Estimates, from a fitted model

Columns: ML-estimated stiffness coefficient C12 [GPa]; ML-estimated linear expansion coefficient [10⁻⁶/K]; ML-estimated mean atomic volume [Å³]; ML-estimated bulk modulus [gigapascals]; ML-estimated shear modulus μ [GPa]
BiCl₆Na₃ | 14 32.6 26 18 8.8
P6₃/mmc Tc₀.₉Re₀.₁ | 230 7.7 14.3 300 137
Mo₃Sb₅.₁₇Te₁.₈₃ | 72 10.4 22 110 63
Mn₃.₆₁Sn₀.₃₉ | 65 17.9 13.7 100 62
Ir₀.₂Ru₀.₈ | 190 6.5 13.6 320 196
I4/mmm CGe₂Ni₂Y | 110 11.0 14.2 140 63
SmNi2B2N | 140 9.2 11.0 190 86
Fm-3m TbGeNi2 | 90 13.4 15.7 120 42.1